Approximate values from a learned model for known or invented materials (not simulated directly):

- W2TiO6 (space group No. 60), (100) surface: ML-RPBE adsorption energy of H by RPBE -0.2 eV